Task: estimate the ML-r²SCAN result for tetragonal lanthanum niobium iron silicide La$_{3}$Nb$_{5}$Fe$_{4}$Si$_{10}$ in I4/m, tetragonal.
Answer: plasma frequency 1.37 eV

Task: estimate the ML-r²SCAN result for orthorhombic intermetallic Mg$_{2}$Ag$_{9}$Zn in Pbcm, orthorhombic.
Answer: plasma frequency 7.41 eV